Properties predicted by machine learning for known or invented materials (not simulated directly).

| Formula | Space group | Functional | net magnetization [μB/atom] |
|---|---|---|---|
| triclinic Cr₉Ni₃S₁₅Sc₂ | P1, triclinic | ML-DFT-r2SCAN | 0.002 |
| orthorhombic Ba₄CoO₈Ta | Cmmm, orthorhombic | ML-r2SCAN+U | 0.000 |